SrCuMg3 [I4mm, #107] | ML-r2SCAN | estimated band gap: 0.00 eV
Y7Cu [Fm-3m, #225] | ML-r2SCAN | plasma frequency: 2.10 eV